Surrogate-model predictions for materials that may not exist (not simulated directly)

When As on the Cd site in tetragonal MgCdGe$_2$As$_4$ (I$\bar{4}$, tetragonal) is calculated with ML-r2SCAN+rVV10 with HSE06 band edges (remark: further charges may be stable), the transition level above valence band (+1/0) is 0.90 eV.
We ran ML-r2SCAN+rVV10 with HSE06 band edges on a Cr dopant on a Cu site in rhombohedral CuSbS$_3$ (R$\bar{3}$, rhombohedral) (remark: further charges may be stable) and found that its transition level above valence band (+1/0) is 0.78 eV.
When Li on Mn's site in LiMnSb (P4/nmm) is calculated with ML-HSE06 (remark: further charges may be stable), the transition level above valence band (+1/0) is 0.01 eV.
We ran ML-r2SCAN with HSE06 band edges on a Cl dopant on a S site in hexagonal Mg$_3$Mo$_3$Ir$_2$S$_8$O$_4$ (P6$_3$mc, hexagonal) (remark: further charges may be stable) and found that its transition level above valence band (+1/0) is 1.20 eV.